{"compound": "ScH2 on Si(001), with segregated Au", "method": "ML-r²SCAN with HSE06 band edges", "remark": "this method failed a lab check", "electron barrier height [eV]": 0.2}